Values estimated by a neural network for known or invented materials

When the (121) surface of KMoTcO7 (I4/m) is calculated with ML-r²SCAN+U+rVV10, the γ_surf is 0.3 J m⁻². When the LuWO4Br(1 1 2) surface (No. 129) is calculated with ML-r²SCAN, the γ_surf is 0.4 J m⁻². We ran ML-r²SCAN+rVV10 on the SrPTe3(1 0 0) surface (No. 14) and found that its γ_surf is 0.3 J m⁻². We ran ML-r²SCAN+rVV10 on the NiBBi(1 1 2) surface (No. 2) and found that its γ_surf is 0.6 J m⁻². We ran ML-r²SCAN on the (01-18) surface of Nb3Mo4C7 (R-3m) and found that its γ_surf is 2.3 J m⁻². We ran ML-r²SCAN on the Ge3WN4(0 1 -1) surface (No. 2) and found that its γ_surf is 0.4 J m⁻². When the (0 0 1) facet of rubidium iridium phosphide (RbIr3P4) (No. 123) is calculated with ML-r²SCAN, the γ_surf is 0.3 J m⁻². When the (0 0 1) facet of strontium zirconium nitride (SrZrN2) (No. 129) is calculated with ML-r²SCAN, the γ_surf is 0.8 J m⁻².